Within ML-DFT (r2SCAN), Ca<sub>3</sub>HfS<sub>4</sub>O<sub>14</sub> (P-4b2, tetragonal) is found to have a D<sub>calc</sub> of 3.72 g/cm3.
Within ML-DFT (r2SCAN), Pd<sub>7</sub>SnAs<sub>2</sub>Te<sub>2</sub> (C2/m, monoclinic) is found to have a D<sub>calc</sub> of 9.1 g/cm3.
La<sub>4</sub>Po<sub>6</sub>Ge<sub>8</sub>Te<sub>9</sub>S<sub>10</sub> (Cmm2, orthorhombic) was studied in ML-DFT (r2SCAN), where its D<sub>calc</sub> equals 5.67 g/cm3.
Within ML-DFT (r2SCAN), Cu<sub>2</sub>CaFe<sub>3</sub> (P6<sub>3</sub>/mmc, hexagonal) is found to have a D<sub>calc</sub> of 6.07 g/cm3.
EuHfAs<sub>2</sub> (P6<sub>3</sub>mc, hexagonal) was studied in ML-DFT (r2SCAN), where its D<sub>calc</sub> equals 8.47 g/cm3.
Within ML-DFT (r2SCAN), WCrMn (Imma, orthorhombic) is found to have a D<sub>calc</sub> of 12.4 g/cm3.
Within ML-DFT (r2SCAN), Sr<sub>2</sub>[Lu(OH)<sub>4</sub>](PO<sub>4</sub>) (I-4, tetragonal) is found to have a D<sub>calc</sub> of 4.82 g/cm3.
Within ML-DFT (r2SCAN), Ni2InSb (P21/c) is found to have a D<sub>calc</sub> of 8.84 g/cm3.
Y<sub>4</sub>AgSe<sub>3</sub> (Cmmm, orthorhombic) was studied in ML-hybrid DFT (HSE06), where its D<sub>calc</sub> equals 5.90 g/cm3.
Within ML-DFT (r2SCAN), CaPd<sub>4</sub>CuGa<sub>2</sub> (R-3m, rhombohedral) is found to have a D<sub>calc</sub> of 8.41 g/cm3.
PdPtRh<sub>4</sub>Se<sub>8</sub> (P2/m, monoclinic) was studied in ML-r2SCAN+rVV10, where its D<sub>calc</sub> equals 8.31 g/cm3.
Zn<sub>8</sub>Pd<sub>2</sub>Pt (Cm, monoclinic) was studied in ML-DFT (r2SCAN), where its D<sub>calc</sub> equals 9.7 g/cm3.